Estimates, from a fitted model

# ML-estimated fundamental band gap [electron-volts]; ML-estimated formation enthalpy [eV/atom]; ML-estimated bulk modulus [GPa]; ML-estimated volume per atom [Å^3]; ML-estimated highest phonon frequency [cm⁻¹]
Fe2Ti0.98Si0.02O4 (Pnma): 1.46, -2.2, 139, 11.10, 740
AgErS2 (R-3m): 2.60, -1.5, 65, 22.1, 280
Li6Cu(SeO5)2: 3.10, -1.7, 58, 10.81, 930
Ba2YBiSe5: 1.60, -1.7, 43.6, 30.4, 220
Bi2Cl4O13: 4.77, -0.34, 28.1, 15.30, 1100
Na0.2Cs0.8LaS2: 3.64, -2.1, 37.0, 31.3, 270
HgBrCl0.97Zr0.03: 3.36, -0.71, 14.8, 30.1, 320
Na0.8Tl0.2EuPSe4: 1.95, -1.1, 26.2, 27.5, 410
Sb0.77Bi0.23SBr: 1.99, -0.51, 23.9, 26.5, 310
SbPdCl7: 1.82, -0.77, 11.8, 27.2, 380
InAg1.75Sb5.75Se10.8O0.2: 0.93, -0.28, 34.0, 26.1, 270
Li0.5Zn0.67Ge1.33Ga0.5N3: 3.30, -0.49, 153, 11.41, 830
lithium thioantimonate: 2.83, -1.0, 30.7, 21.4, 440
Ni2SIrO7: 2.16, -1.3, 113, 10.97, 1100
CoO13: 2.53, -0.08, 12.2, 14.52, 1400
Li3WClO4: 5.19, -2.3, 40.5, 13.80, 950
Br0.95I0.05: 1.88, -0.06, 9.1, 33.8, 310
Al0.1Cd0.9Sb0.24Te0.76: 1.20, -0.42, 42.8, 32.6, 270
Pr0.98Sb0.729P0.081Te1.21: 0.50, -1.3, 61, 29.9, 200
Pb0.3Sr0.7SO4: 5.22, -2.2, 59, 13.18, 1200
Sr2MnSi2S6O: 3.62, -1.7, 51, 22.5, 740
Cd0.89Ni0.11S: 2.16, -0.69, 62, 23.3, 320
Mo0.99Re0.01Se2 (P63/mmc): 1.42, -0.80, 45.4, 20.1, 350
K2Dy2Ge3O10: 4.81, -2.6, 81, 14.87, 870
K0.2Rb0.8TlO2: 2.36, -1.2, 80, 16.83, 470
TaGaCu2O6 (I4/m): 2.70, -1.9, 110, 11.48, 850
Rb(SiSe2)2: 2.62, -0.9, 16.2, 28.9, 500
La0.94Y0.06OBr: 5.38, -3.4, 57, 21.1, 460
As2Br3Fe4: 1.22, -0.43, 29.0, 20.4, 310
Ho2Bi4Fe3S12 (C2/m): 0.73, -0.8, 52, 22.4, 330
Ba3AsS4Br: 2.83, -1.8, 33.6, 29.5, 380
CsCeMnSe3: 1.82, -1.7, 22.9, 32.2, 240